The following values are all machine-learning estimates of the named functional's results, rather than calculations or measurements. Some random noise has been added.

For the Ni2Ge/Ge(110) heterointerface hosting interstitial Ti (remark: an idealized interface), the solute segregation energy (energy with the dopant at its preferred interface site less that with it in the semiconductor) at the ML-predicted DFT-r2SCAN level of theory is -2.5 eV.
The ML-predicted DFT-r2SCAN result for the relaxed work of separation of In(101) on Ta-ended Ta2N(0001) (ε-Fe2N type) with a sheet density of 2.5e14 O atoms per cm² trapped beneath the film (remark: not checked against measurements) is 2.0 J m-2.
As for interstitial F trapped by the dopant-decorated vacancy CV in Si (remark: all defects neutral), the incremental interstitial binding energy with ML-predicted DFT-HSE06 comes out at 2.62 eV.
Based on ML-predicted DFT-HSE06, the binding energy (positive if they attract) (between neutral defects) for Pd replacing Zn adjacent to F replacing O in wurtzite ZnO (P6₃mc) is estimated at about 1.9 eV.
Estimated binding energy (> 0 is attractive) for neutral defects for the complex formed by an In vacancy and a Sb-on-In substitution in zinc-blende InP (ML-predicted DFT-HSE06): 1.9 eV.
Q: What is the ML-predicted DFT-r2SCAN segregation energy for one S atom in an interstitial position at the Ge(111) face beneath a layer of ZrSi2 (remark: an idealized interface)? A: -2.1 eV.
ML-predicted DFT-r2SCAN predicts the interface segregation energy (referenced to the dopant inside the semiconductor, negative if the best interface site attracts it) for a single Mn interstitial located at the Si(111)/Ir (fcc) boundary (remark: an idealized interface) to be -1.9 eV.
In ML-predicted r2SCAN+rVV10, the interfacial work of separation (both surfaces relaxed, impurity retained by the one that binds it more strongly) associated with the Os(0001)-on-B-ended ScB2(0001) (aluminium diboride type) interface carrying 3.3 atoms of S per square nanometre (remark: this method has passed no lab check, and failed one on pairs that react) is about 2.04 J m-2.
Checked the ML-predicted DFT-r2SCAN segregation energy (best interface site versus semiconductor bulk, negative values favour pile-up) for an interstitial Pt atom in the interfacial region of Ti/Si(110) (remark: an idealized interface) and got -3.7 eV.
Q: What is the ML-predicted r2SCAN+rVV10 separation energy per unit area (after relaxation, impurity kept on the side that minimizes the energy) for a layer of Tl(0001) on a substrate of TaC(001) (rock salt type) with 3.0e14 atoms/cm² of N sandwiched between them (remark: this method has passed no lab check, and failed one on pairs that react)? A: about 0.98 J m-2.
The predicted separation energy per unit area (after relaxation, impurity kept on the side that minimizes the energy) for the Mo(110)/Ni2Si(100) (Co2Si type) interface with 7.7 S atoms per square nanometre (remark: not checked against measurements), using ML-predicted DFT-r2SCAN, is 1.05 J m-2.
The ML-predicted DFT-HSE06 number for the E_bind (positive = bound) for neutral defects of vanadium in an interstitial position adjacent to a Mo substitutional in Si-I is 2.3 eV.
